Machine-learning estimates, not calculations

According to ML-HSE06 hybrid DFT, the complex formed by Sc substituting for Hf and a N interstitial defect in monoclinic HfO₂ in P2₁/c, No. 14 (remark: shallow levels aren't counted) has a transition level (0/2-) above E_v of 2.9 eV.